formula & symmetry & functional & CBM effective mass [m_e] \\
\hline
Ba$_3$RaCl$_8$ & Pm$\bar{3}$m, No. 221 & ML-r2SCAN+rVV10 & 0.64 \\
Hg$_3$S$_3$O$_4$ & Cmc2$_1$, No. 36 & ML-r2SCAN+rVV10 & 0.74 \\